Neural-network predictions

ML-DFT (r2SCAN) run on Zn₂BeP₂ (space group P1, #1), (100)-oriented surface finished: ionization energy = 4.97 eV
ML-r2SCAN, quasi-harmonic to first order run on KHgPd₂ (space group F222, #22) finished: average linear CTE at 300 K (r2SCAN) = 22.3 10⁻⁶/K